Machine-learning estimates for possibly hypothetical materials (not simulated directly)

| compound | space group | system | functional | result |
|---|---|---|---|---|
| Pd2RhTa | Amm2, no. 38 | - | ML-r²SCAN | interconnect figure of merit ρλ 35.2 ×10⁻¹⁶ Ω m² |
| Sc2Cd3S6 | R3, no. 146 | - | ML-r²SCAN+rVV10 | m*h,∥c 1.17 m0 |
| ReW4Nb2 | R-3m, no. 166 | - | ML-r²SCAN | Young's modulus E 338 GPa |
| GeAsS3 | P2_1/m, no. 11 | - | ML-r²SCAN+rVV10 | interband ε2 at 5 eV 10.4 |
| FeMn7Ba8S8O4F8 | I4/mmm, no. 139 | - | ML-r²SCAN | phonon contribution to the Helmholtz free energy (T = 50 K) 35.5 meV/atom |
| CoScF3 | R3m | at 300 K | ML-r²SCAN | percentage of lattice thermal conductivity from wave-like tunnelling 4.1 |
| Sc3Ge4As2Pd3 | Cmcm | - | ML-r²SCAN | average imaginary part of the interband relative permittivity (800–2500 nm) 35.1 |
| yttrium nitride (100) (Fm-3m) covered by zirconia(111) (Fm-3m) | - | - | ML-r²SCAN+rVV10 | potential step due to the interface dipole 1.11 eV |
| Mn2Ra2OSe2F2 | I4/mmm, no. 139 | - | ML-r²SCAN | Debye temp. 271 K |
| C15H15IO4 | P2_1/m, no. 11 | - | ML-r²SCAN+rVV10 | mean atomic volume 9.86 Å³ per atom |
| CaMgBr4 | C2/m | - | ML-r²SCAN + SOC | VB spin splitting 0.00 meV |
| Ca2K3Br7 | I4/mmm, no. 139 | - | ML-r²SCAN+rVV10 | ab-plane hole mass 3.8 m0 |